Estimates from a network trained on simulations for possibly hypothetical materials (not calculations).

Formula & Space group & System & Method & Remark & Result \\
\hline
Ta–Ge–O glass (23 at.% Ta, 6.5 at.% Ge and 70.5 at.% O) & - & - & ML-r2SCAN & a learned potential made the glass & dielectric constant κ (static) 15.4 \\
ZrOSe & P-62m & (10-12) surface & ML-r2SCAN & - & ionisation energy 5.59 eV \\
Im-3m Mo(110) on P3121 IrGe4(0001) & - & - & ML-r2SCAN+rVV10 & this method failed a lab check & interfacial work of separation 3.78 J/m^2 \\
ZnTe/In₀.₃₇₅Al₀.₆₂₅P heterojunction on a (001) GaAs substrate & - & - & ML-HSE06 with spin–orbit coupling & this method failed a lab check & conduction-band edge of In₀.₃₇₅Al₀.₆₂₅P above that of ZnTe -0.54 eV \\
ordered AgCd₀.₅Zn₁.₅GaS₄ & P-4, #81 & zinc monovacancy & ML-DD-RSH-CAM & further charges may be stable & (0/-1) CTL above the VBM 1.07 eV \\
Mo₂O₁₁P₂ & Pnma, #62 & hydrogen at an interstitial site & ML-r2SCAN with HSE06 band edges & further charges may be stable & (+1/0) CTL above the VBM 2.94 eV \\
ordered BeSiAs₁.₅P₀.₅ & C2, #5 & carbon replacing phosphorus & ML-r2SCAN with HSE06 band edges & further charges may be stable & (0/-1) CTL above the VBM 0.05 eV \\
amorphous La52Al48 oxynitride with 29% N & - & - & ML-r2SCAN & a learned potential made the glass & ΔEf -2.72 eV/atom \\